Rough figures, taken from calculations and perturbed at random

At the approximate HSE06 hybrid DFT level, the V(Zn)–V(Zn) complex in B4 ZnO (remark: v_Zn–v_Zn(-4) may not be converged) shows a transition level ε(−3/−4) measured from the VBM of 2.25 eV.
According to approximate HSE06 hybrid DFT, the Si(Sc)–F(O) complex in cubic Sc₂O₃ (space group No. 206) has a transition level ε(+2/0) measured from the VBM of 4.78 eV.